1. crystalline Nb<sub>3</sub>ZrN<sub>4</sub>–amorphous ZrO<sub>2</sub> interface, interfacial oxygen 7 nm⁻²: ML-r²SCAN (remark: a learned potential made the glass; this method failed a lab check) effective work function 4.73 eV
2. TiY–amorphous SiO<sub>2</sub> interface: ML-r²SCAN (remark: a learned potential made the glass; this method failed a lab check) effective work function 3.15 eV
3. RuY–amorphous Al<sub>2</sub>O<sub>3</sub> interface, interfacial oxygen 2 nm⁻²: ML-r²SCAN (remark: a learned potential made the glass; this method failed a lab check) effective work function 3.33 eV
4. W3Ir on amorphous ZrO2 with 2 O/nm² between them: ML-r²SCAN (remark: a learned potential made the glass; this method failed a lab check) effective work function 4.25 eV
5. largely disordered LaRe–amorphous Al<sub>2</sub>O<sub>3</sub> interface, interfacial oxygen 4.5 nm⁻²: ML-r²SCAN (remark: a learned potential made the glass; this method failed a lab check) effective work function 2.97 eV
6. crystalline NbVN<sub>2</sub>–amorphous ZrO<sub>2</sub> interface, interfacial oxygen 7 nm⁻²: ML-r²SCAN (remark: a learned potential made the glass; this method failed a lab check) effective work function 5.12 eV
7. crystalline TaGaC<sub>2</sub>–amorphous ZrO<sub>2</sub> interface, interfacial oxygen 4.5 nm⁻²: ML-r²SCAN (remark: a learned potential made the glass; this method failed a lab check) effective work function 3.89 eV
8. MoLa–amorphous Al<sub>2</sub>O<sub>3</sub> interface: ML-r²SCAN (remark: a learned potential made the glass; this method failed a lab check) effective work function 3.36 eV
9. Hf3Mg on amorphous Al2O3: ML-r²SCAN (remark: a learned potential made the glass; this method failed a lab check) effective work function 3.46 eV
10. crystalline Ta<sub>3</sub>Ir–amorphous HfO<sub>2</sub> interface, interfacial oxygen 2 nm⁻²: ML-r²SCAN (remark: a learned potential made the glass; this method failed a lab check) effective work function 3.94 eV
11. crystalline PtTa on amorphous HfO2 with 4.5 O/nm² between them: ML-r²SCAN (remark: a learned potential made the glass; this method failed a lab check) effective work function 4.57 eV
12. Mo<sub>3</sub>Y–amorphous HfO<sub>2</sub> interface: ML-r²SCAN (remark: a learned potential made the glass; this method failed a lab check) effective work function 3.39 eV
13. largely disordered AuRu–amorphous Al<sub>2</sub>O<sub>3</sub> interface: ML-r²SCAN (remark: a learned potential made the glass; this method failed a lab check) effective work function 5.03 eV
14. Fe<sub>3</sub>Ni–amorphous ZrO<sub>2</sub> interface: ML-r²SCAN (remark: a learned potential made the glass; this method failed a lab check) effective work function 4.29 eV
15. largely disordered Be<sub>3</sub>Nb–amorphous HfSiO<sub>4</sub> interface, interfacial oxygen 4.5 nm⁻²: ML-r²SCAN (remark: a learned potential made the glass; this method failed a lab check) effective work function 4.05 eV
16. Pb<sub>3</sub>Al–amorphous Al<sub>2</sub>O<sub>3</sub> interface: ML-r²SCAN (remark: a learned potential made the glass; this method failed a lab check) effective work function 3.97 eV
17. crystalline Ti<sub>3</sub>Mg–amorphous HfO<sub>2</sub> interface: ML-r²SCAN (remark: a learned potential made the glass; this method failed a lab check) effective work function 3.56 eV
18. AlSc–amorphous ZrO<sub>2</sub> interface: ML-r²SCAN (remark: a learned potential made the glass; this method failed a lab check) effective work function 3.64 eV
19. Ta<sub>3</sub>W–amorphous Al<sub>2</sub>O<sub>3</sub> interface: ML-r²SCAN (remark: a learned potential made the glass; this method failed a lab check) effective work function 3.89 eV
20. Ni3Ta on amorphous HfO2: ML-r²SCAN (remark: a learned potential made the glass; this method failed a lab check) effective work function 4.10 eV
21. Zn<sub>3</sub>Au–amorphous ZrO<sub>2</sub> interface: ML-r²SCAN (remark: a learned potential made the glass; this method failed a lab check) effective work function 3.97 eV
22. AlFe on amorphous HfO2: ML-r²SCAN (remark: a learned potential made the glass; this method failed a lab check) effective work function 3.51 eV
23. Co<sub>3</sub>Y–amorphous HfSiO<sub>4</sub> interface: ML-r²SCAN (remark: a learned potential made the glass; this method failed a lab check) effective work function 3.77 eV
24. Hf<sub>3</sub>Ta–amorphous ZrO<sub>2</sub> interface: ML-r²SCAN (remark: a learned potential made the glass; this method failed a lab check) effective work function 3.71 eV
25. Au<sub>3</sub>Pt–amorphous ZrO<sub>2</sub> interface: ML-r²SCAN (remark: a learned potential made the glass; this method failed a lab check) effective work function 4.97 eV
26. crystalline ScVN2 on amorphous HfO2 with 4.5 O/nm² between them: ML-r²SCAN (remark: a learned potential made the glass; this method failed a lab check) effective work function 4.78 eV
27. Hf<sub>3</sub>Y–amorphous HfO<sub>2</sub> interface: ML-r²SCAN (remark: a learned potential made the glass; this method failed a lab check) effective work function 3.35 eV
28. Cd<sub>3</sub>Ta–amorphous Al<sub>2</sub>O<sub>3</sub> interface: ML-r²SCAN (remark: a learned potential made the glass; this method failed a lab check) effective work function 3.84 eV
29. crystalline LaMo on amorphous HfO2: ML-r²SCAN (remark: a learned potential made the glass; this method failed a lab check) effective work function 3.33 eV
30. Ta<sub>3</sub>Mg–amorphous HfSiO<sub>4</sub> interface: ML-r²SCAN (remark: a learned potential made the glass; this method failed a lab check) effective work function 3.76 eV
31. SnFe–amorphous HfO<sub>2</sub> interface, interfacial oxygen 4.5 nm⁻²: ML-r²SCAN (remark: a learned potential made the glass; this method failed a lab check) effective work function 4.77 eV
32. crystalline MoOs on amorphous SiO2: ML-r²SCAN (remark: a learned potential made the glass; this method failed a lab check) effective work function 4.42 eV